At the ML-r2SCAN+rVV10 level, ZrAlOxNy glass (Zr:Al = 57:43, O:N = 59:41) (remark: a learned potential made the glass) shows a ΔEf of -2.61 eV/atom.